Machine-learning estimates for possibly hypothetical materials.

According to ML-HSE06 on a learned potential's paths, V$_{Eu}$ migration in europium thioaluminate (space group Fddd) (ion charge: 1, path: the easiest) has a migration barrier of 1.8 eV.

At the ML-r2SCAN on a learned potential's paths level, As hopping between interstitial positions in titanium diarsenide (space group I4/mmm) (path: the easiest) shows a migration barrier of 0.2 eV.

According to ML-r2SCAN+rVV10 on a learned potential's paths, V$_{Tl}$ migration in Sn$_{5}$TlCl$_{11}$ (space group C2/m) (ion charge: 1, path: the easiest) has a migration barrier of 0.8 eV.

According to ML-r2SCAN on a learned potential's paths, Zn hopping between interstitial positions in NH$_{4}$ZnBr$_{3}$ (space group P1) (ion charge: 2, path: the easiest) has a migration barrier of 0.4 eV.

At the ML-r2SCAN on a learned potential's paths level, V$_{O}$ migration in PdMg$_{6}$O$_{8}$ (space group Fm-3m) (ion charge: -2, path: the easiest) shows a migration barrier of 2.0 eV.

At the ML-r2SCAN on a learned potential's paths level, Cd hopping between interstitial positions in cadmium germanium diphosphide (space group I-42d) (ion charge: 2, path: the easiest) shows a migration barrier of 0.2 eV.

According to ML-r2SCAN on a learned potential's paths, Re hopping between interstitial positions in ReBiO$_{5}$ (space group P-1) (ion charge: 1, path: the easiest) has a migration barrier of 1.3 eV.

At the ML-HSE06 on a learned potential's paths level, Cl hopping between interstitial positions in PtTl$_{2}$Cl$_{4}$ (space group P4/mmm) (ion charge: -1, path: the easiest) shows a migration barrier of 0.7 eV.

At the ML-r2SCAN on a learned potential's paths level, S hopping between interstitial positions in KH$_{2}$S$_{3}$ (space group P1) (path: the easiest) shows a migration barrier of 0.5 eV.

At the ML-r2SCAN on a learned potential's paths level, V$_{Zn}$ migration in Zn$_{2}$La (space group Imma) (path: the easiest) shows a migration barrier of 0.5 eV.

According to ML-r2SCAN on a learned potential's paths, V$_{O}$ migration in hexagonal perovskite Nb$_{4}$Ba$_{5}$O$_{15}$ (ion charge: -2, path: the easiest) has a migration barrier of 1.1 eV.

At the ML-r2SCAN on a learned potential's paths level, V$_{Ta}$ migration in Ta$_{2}$LuEr$_{2}$C$_{3}$ (space group Immm) (path: the easiest) shows a migration barrier of 3.5 eV.

At the ML-r2SCAN+rVV10 on a learned potential's paths level, V$_{In}$ migration in InCs$_{3}$As$_{2}$ (space group Ibam) (ion charge: 3, path: the easiest) shows a migration barrier of 1.1 eV.

At the ML-r2SCAN on a learned potential's paths level, In migration by the vacancy mechanism in La2In4GaSn (space group P-3m1) (path: the easiest) shows a migration barrier of 0.5 eV.

According to ML-r2SCAN on a learned potential's paths, V$_{Ge}$ migration in Ti$_{4}$Ge$_{3}$C (space group P2$_{1}$/m) (path: the easiest) has a migration barrier of 0.6 eV.

According to ML-HSE06 on a learned potential's paths, V$_{O}$ migration in Sc$_{2}$Sr$_{3}$O$_{5}$S (space group P4/mmm) (ion charge: -2, path: the easiest) has a migration barrier of 0.5 eV.